Estimates for ideal, clean interfaces

At the surrogate r²SCAN+rVV10 level, MoC (11-20) (P-6m2) with a MnPt (110) (P4/mmm) overlayer shows a work of interfacial separation of 3.65 J/m2.